- Rb₅Mg₃ZnCoH₁₆ in P2₁: ML-r2SCAN hole effective mass 21.0 mₑ
- Ca4HfZr7Ni4O24 in P1: ML-r2SCAN hole effective mass 9.7 mₑ
- RbNbS₂ in P6₃/mmc: ML-r2SCAN+rVV10 hole effective mass 0.57 mₑ
- SrCa₂Mn₃Cl₉F₃ in Cm: ML-r2SCAN+U hole effective mass 7.9 mₑ